Compound & Theory & Remark & Result \\
\hline
CaSn$_{0.5}$Ge$_{0.5}$O$_{3}$/SrZr$_{0.75}$Hf$_{0.25}$O$_{3}$ interface (substrate: PbSnO$_{3}$(001)) & an ML model of a dielectric-dependent hybrid + SOC & this method failed a lab check & VBO (CaSn$_{0.5}$Ge$_{0.5}$O$_{3}$ relative to SrZr$_{0.75}$Hf$_{0.25}$O$_{3}$) 0.09 eV \\
LaYO$_{3}$/LaInO$_{3}$ interface (substrate: BaSnO$_{3}$(001)) & an ML model of a dielectric-dependent hybrid + SOC & this method failed a lab check & VBO (LaYO$_{3}$ relative to LaInO$_{3}$) -0.19 eV \\
β-(In$_{0.25}$Ga$_{0.75}$)$_{2}$O$_{3}$/β-Al$_{0.75}$In$_{0.25}$GaO$_{3}$ interface (substrate: β-Ga$_{2}$O$_{3}$(010)) & an ML model of a dielectric-dependent hybrid + SOC & this method failed a lab check & VBO (β-In$_{0.5}$Ga$_{1.5}$O$_{3}$ relative to β-Al$_{0.75}$In$_{0.25}$GaO$_{3}$) 0.02 eV \\
β-Al$_{0.5}$In$_{0.25}$Ga$_{1.25}$O$_{3}$/β-Al$_{0.5}$In$_{0.5}$GaO$_{3}$ interface (substrate: β-In$_{0.5}$Ga$_{1.5}$O$_{3}$(010)) & an ML model of a dielectric-dependent hybrid + SOC & this method failed a lab check & VBO (β-Al$_{0.5}$In$_{0.25}$Ga$_{1.25}$O$_{3}$ relative to β-Al$_{0.5}$In$_{0.5}$GaO$_{3}$) -0.05 eV \\